Surrogate-model predictions for known or invented materials:

Calculations on TaZn3Ni6W2 (space group P-3m1) with ML-r²SCAN yield an estimated band gap with SOC of 0.0 eV.
Calculations on the (10-11) surface of RaAl2O(BO3)2 (space group R32) with ML-r²SCAN yield an E − E<sub>VBM</sub> of occupied surface states of 0.8 eV.
With ML-r2SCAN+rVV10, we obtain for Ag<sub>3</sub>TaS<sub>4</sub> (space group Pmn2<sub>1</sub>) (at 300 K) a median heat-carrier speed of 1.19 km s⁻¹.
With ML-r²SCAN, we obtain for SrCu<sub>3</sub>O<sub>4</sub> (space group Cmmm) a F<sub>vib</sub>(200 K) of 40 meV atom⁻¹.
Calculations on BaRh<sub>2</sub>O(PO<sub>4</sub>)<sub>2</sub> (space group C2) with ML-r2SCAN+U and HSE06 yield a below-bandgap Fresnel reflectance of 0.11.
With ML-r2SCAN+rVV10, we obtain for a-Ta<sub>0.6</sub>Ge<sub>0.4</sub>O<sub>x</sub> (remark: a learned potential made the glass) an avg. bond length of 1.88 angstrom.
With ML-r2SCAN+rVV10, we obtain for K<sub>3</sub>BiMo<sub>3</sub>W<sub>6</sub>Cl<sub>24</sub> (space group Imm2) an estimated band gap with SOC of 1.9 eV.
Calculations on the (010) LaIrSe<sub>3</sub> surface (space group Pnma) (from the bulk band edges) with ML-r²SCAN yield an electron affinity of 4.3 eV.
With ML-r2SCAN+U, we obtain for Ra<sub>2</sub>LaFeO<sub>5</sub> (space group P2<sub>1</sub>/c) a F<sub>vib</sub>(100 K) of 40 meV atom⁻¹.
With ML-r²SCAN, we obtain for ScDy2Ru (space group R3m) an interband contribution to ε<sub>2</sub> at 1.5 eV of 21.
With ML-r²SCAN, we obtain for TaMnNiIr (space group Pmmm) a reflectance at the local minimum of the reflection spectrum of 55 %.
With ML-r2SCAN+rVV10, we obtain for a-Bi–Ge–Se (59 at.% Bi, 13 at.% Ge and 28 at.% Se) (remark: a learned potential made the glass) an avg. bond length of 2.79 angstrom.